# Neural-network predictions for materials that may not exist

We ran ML-r2SCAN on the (112) surface of LaGe2 [Cmcm] and found that its specific surface energy is 0.73 J m-2.
When a (100) slab of tetragonal Mo2NbO8 [P42/m, no. 84] is calculated with ML-r²SCAN+rVV10, the specific surface energy is 0.46 J m-2.